ML-r²SCAN gives Ca9CuPd12Pt2 (space group Cmc2_1, orthorhombic) a universal anisotropy index of 0.41.